crystal, symmetry, method, remark, ω_max(Γ) [1/cm]
Sc2Mn3Si, P-31m, ML-DFT (r2SCAN), without LO-TO splitting, 345